{"formula": "Rb2Tl2PbO6", "sg": "R-3c, no. 167", "xc": "ML-r²SCAN", "formation energy [eV/atom]": -1.12}
{"formula": "Mg3PON3", "sg": "Pmn21, no. 31", "xc": "ML-r2SCAN+rVV10", "formation energy [eV/atom]": -1.61}
{"formula": "MnAs2", "sg": "Pnnm, no. 58", "xc": "ML-r²SCAN", "formation energy [eV/atom]": -0.24}
{"formula": "Tl2Fe2RaS4", "sg": "Ibam, no. 72", "xc": "ML-r²SCAN", "formation energy [eV/atom]": -0.94}